Properties predicted by machine learning for known or invented materials

With ML-r²SCAN+U, we obtain for the neutral point defect v_O in tetragonal BaCo2(AsO4)2 (BCAO) (I4_1cd, #110) (O-rich regime) an energy of formation of 2.49 eV.
With ML-r²SCAN+rVV10 with HSE06 band edges, we obtain for the Ga (010)/ML ZrSe2 junction (remark: this method failed a lab check) a Φ_Bn of 0.27 eV.